Estimates from a network trained on simulations (not calculations)

We ran ML-r²SCAN+rVV10 on Ba4 Ga3 Pt1 (#25) and found that its formation enthalpy is -0.55 eV/atom.
When Cs3LaY2S6 (C2/m) is calculated with ML-hybrid DFT (HSE06), the estimated electronic band gap is 3.18 eV.
When a neutral vacant Cd site in Cd2 In1 Zn1 (#63) (Cd-rich growth conditions) is calculated with ML-DFT (r2SCAN), the formation energy E_f is 0.23 eV.
When the Cr1 Ga5 Ti6(001) surface (#71) is calculated with ML-RPBE, the E_ads(Cl) from RPBE is -1.88 eV.